compound & symmetry & theory & remark & result \\
\hline
1L-SnSe2 contacted by 1T-TaSe2 & - & ML-r2SCAN+rVV10 with HSE06 band edges & this method failed a lab check & electron barrier 0.21 eV \\
Sb3AuTe2 & No. 65 & ML-hybrid DFT (HSE06) & - & predicted band gap 0.00 eV \\
BaNiS2O8 & No. 148 & ML-r2SCAN+U and HSE06 & - & static dielectric constant 7.6 \\
AlIr2Mn4Si & No. 115 & ML-DFT (r2SCAN) & - & plasma frequency 2.91 eV \\